Machine-learning estimates, not calculations

formula & theory & work of separation [J/m²] \\
\hline
Gd2BiO2 (001) on Au (111) & ML-predicted r2SCAN+rVV10 & 2.72 \\
I-42d CuGaSe2(103) on Pnma Sr2Sn(100) & ML-predicted r2SCAN+rVV10 & 1.45 \\